amorphous Si<sub>28</sub>Mg<sub>7.4</sub>Ti<sub>1.5</sub>O<sub>56.8</sub>N<sub>6.3</sub>
functional: ML-DFT-r2SCAN
remark: a learned potential made the glass
estimated gap with tail states: 2.84 eV

amorphous gallium-germanium-arsenic-sulfur (14 at.% Ga, 10 at.% Ge, 19 at.% As and 57 at.% S)
functional: ML-r²SCAN+D3
remark: a learned potential made the glass
estimated gap without tail states: 1.99 eV

amorphous Si88Sc12 oxide
functional: ML-DFT-r2SCAN
remark: a learned potential made the glass
estimated gap with tail states: 4.73 eV

amorphous gallium-silicon-antimony-selenium (22 at.% Ga, 17 at.% Si, 9 at.% Sb and 52 at.% Se)
functional: ML-DFT-HSE06
remark: a learned potential made the glass
estimated gap without tail states: 2.19 eV

amorphous germanium-tellurium-selenium (14 at.% Ge, 66 at.% Te and 20 at.% Se)
functional: ML-r²SCAN+D3
remark: a learned potential made the glass
estimated gap without tail states: 1.04 eV

amorphous silicon-tellurium (61 at.% Si and 39 at.% Te)
functional: ML-DFT-HSE06
remark: a learned potential made the glass
estimated gap without tail states: 1.67 eV

amorphous Si<sub>18.9</sub>Y<sub>16.9</sub>La<sub>4.4</sub>O<sub>39.4</sub>N<sub>20.3</sub>
functional: ML-DFT-HSE06
remark: a learned potential made the glass
estimated gap with tail states: 4.23 eV

amorphous antimony-selenium-sulfur (33 at.% Sb, 24 at.% Se and 43 at.% S)
functional: ML-r²SCAN+D3
remark: a learned potential made the glass
estimated gap without tail states: 1.27 eV

amorphous Y<sub>20.7</sub>Si<sub>19.9</sub>O<sub>36.2</sub>N<sub>23.1</sub>
functional: ML-DFT-r2SCAN
remark: a learned potential made the glass
estimated gap with tail states: 3.36 eV

amorphous Si<sub>22</sub>La<sub>17.3</sub>O<sub>42.5</sub>N<sub>18.2</sub>
functional: ML-DFT-HSE06
remark: a learned potential made the glass
estimated gap with tail states: 4.29 eV

amorphous Ta80Sb20 oxide
functional: ML-DFT-r2SCAN
remark: a learned potential made the glass
estimated gap with tail states: 3.46 eV

amorphous Ti52As48 oxynitride with 8% N
functional: ML-DFT-HSE06
remark: a learned potential made the glass
estimated gap with tail states: 3.55 eV

amorphous Sr/La/Y-doped SiO<sub>2</sub> (8 cation % Sr, 6 cation % La and 3 cation % Y)
functional: ML-DFT-r2SCAN
remark: a learned potential made the glass
estimated gap with tail states: 4.50 eV

amorphous arsenic-antimony-selenium-sulfur (27 at.% As, 19 at.% Sb, 25 at.% Se and 29 at.% S)
functional: ML-r²SCAN+D3
remark: a learned potential made the glass
estimated gap without tail states: 1.69 eV

amorphous Si-Mg-Y-O (cation ratio Si:Mg:Y = 43:30:27)
functional: ML-DFT-HSE06
remark: a learned potential made the glass
estimated gap with tail states: 5.54 eV

amorphous arsenic-antimony-tellurium-sulfur (7 at.% As, 10 at.% Sb, 26 at.% Te and 57 at.% S)
functional: ML-r²SCAN+D3
remark: a learned potential made the glass
estimated gap without tail states: 1.23 eV

amorphous Ti/Mg-doped SiO<sub>2</sub> (5 cation % Ti and 4 cation % Mg)
functional: ML-DFT-r2SCAN
remark: a learned potential made the glass
estimated gap with tail states: 3.65 eV

amorphous Si<sub>30.9</sub>Ta<sub>3.8</sub>O<sub>52.8</sub>N<sub>12.4</sub>
functional: ML-DFT-r2SCAN
remark: a learned potential made the glass
estimated gap with tail states: 2.73 eV

amorphous vanadium-sulfur (38 at.% V and 62 at.% S)
functional: ML-DFT-HSE06
remark: a learned potential made the glass
estimated gap without tail states: 2.44 eV

amorphous Si-Y-Sr-O (cation ratio Si:Y:Sr = 72:23:5)
functional: ML-DFT-HSE06
remark: a learned potential made the glass
estimated gap with tail states: 5.81 eV

amorphous Si-Mg-O (cation ratio Si:Mg = 65:35)
functional: ML-DFT-r2SCAN
remark: a learned potential made the glass
estimated gap with tail states: 4.36 eV

amorphous germanium-silicon-tellurium-sulfur (20 at.% Ge, 6 at.% Si, 48 at.% Te and 26 at.% S)
functional: ML-DFT-HSE06
remark: a learned potential made the glass
estimated gap without tail states: 1.64 eV

amorphous Mg-Te-Y-O (cation ratio Mg:Te:Y = 61:23:16)
functional: ML-DFT-HSE06
remark: a learned potential made the glass
estimated gap with tail states: 4.19 eV

amorphous Si-La-Sr-Ti-O (cation ratio Si:La:Sr:Ti = 44:42:7:7)
functional: ML-DFT-HSE06
remark: a learned potential made the glass
estimated gap with tail states: 5.12 eV

amorphous Al-Y-Sc-Si-O (cation ratio Al:Y:Sc:Si = 38:30:22:10)
functional: ML-DFT-r2SCAN
remark: a learned potential made the glass
estimated gap with tail states: 4.31 eV

amorphous Sb13Se12Te75
functional: ML-r²SCAN+D3
remark: a learned potential made the glass
estimated gap without tail states: 0.86 eV

amorphous As30Sb13Te11Se46
functional: ML-r²SCAN+D3
remark: a learned potential made the glass
estimated gap without tail states: 1.45 eV

amorphous Sr40As30La30 oxide
functional: ML-DFT-HSE06
remark: a learned potential made the glass
estimated gap with tail states: 4.75 eV

amorphous Mg-Si-Y-O (cation ratio Mg:Si:Y = 54:33:13)
functional: ML-DFT-HSE06
remark: a learned potential made the glass
estimated gap with tail states: 5.28 eV

amorphous Si<sub>30.4</sub>Al<sub>8.1</sub>O<sub>38.8</sub>N<sub>22.8</sub>
functional: ML-DFT-r2SCAN
remark: a learned potential made the glass
estimated gap with tail states: 3.75 eV

amorphous germanium-silicon-arsenic-tellurium (11 at.% Ge, 3 at.% Si, 13 at.% As and 73 at.% Te)
functional: ML-r²SCAN+D3
remark: a learned potential made the glass
estimated gap without tail states: 0.98 eV

amorphous germanium-silicon-selenium-sulfur (42 at.% Ge, 17 at.% Si, 36 at.% Se and 5 at.% S)
functional: ML-r²SCAN+D3
remark: a learned potential made the glass
estimated gap without tail states: 1.41 eV